ML-DFT-r2SCAN gives Si40C39 [I-4] a clamped-ion dielectric permittivity ε(∞) of 6.8. ML-r2SCAN+U and HSE06 gives MgFeSn(NO4)3 [C2] a clamped-ion dielectric permittivity ε(∞) of 2.8. ML-r2SCAN+U and HSE06 predicts that NiSeO2 [C2] has a clamped-ion dielectric permittivity ε(∞) of 4.4. ML-r2SCANh gives SrMg9Zn2O12 [Cmce] a clamped-ion dielectric permittivity ε(∞) of 3.2. ML-r2SCAN and r2SCAN+rVV10 gives MgScGaTe4 [I-4] a clamped-ion dielectric permittivity ε(∞) of 6.9. ML-r2SCAN and HSE06 predicts that Cu2GeTaO8 [P2/m] has a clamped-ion dielectric permittivity ε(∞) of 7.4. ML-DFT-HSE06 gives GdLuSc2F12 [P21] a clamped-ion dielectric permittivity ε(∞) of 2.1. ML-DFT-r2SCAN gives Bi2Cr5O18 [C2] a r2SCAN high-frequency relative permittivity of 4.4. ML-DFT-r2SCAN predicts that Li2CaTiO4 [P3121] has a clamped-ion dielectric permittivity ε(∞) of 3.2. ML-DFT-r2SCAN gives H28C36Br3NO8 [P3] a clamped-ion dielectric permittivity ε(∞) of 2.8. ML-PBEsol+U predicts that RaAs3O8 [P21/m] has a clamped-ion dielectric permittivity ε(∞) of 3.6. ML-DFT-r2SCAN gives Tl2Sb2O(PO4)2 [P21/c] a r2SCAN high-frequency relative permittivity of 3.6. ML-DFT-HSE06 predicts that ZnCO3 [Pnma] has a clamped-ion dielectric permittivity ε(∞) of 3.1. ML-DFT-r2SCAN predicts that AuSbO4 [Cmmm] has a r2SCAN high-frequency relative permittivity of 5.3. ML-DFT-r2SCAN predicts that KAsOF4 [P21/c] has a clamped-ion dielectric permittivity ε(∞) of 2.1. ML-DFT-r2SCAN gives TlCaInCl6 [P-31c] a r2SCAN high-frequency relative permittivity of 3.0.